monoclinic Sr4FeMoO8 in C2/m, no. 12, at 300 K by ML-r²SCAN+U → isotope-pure lattice thermal conductivity (LTC) 2.81 W/(m K)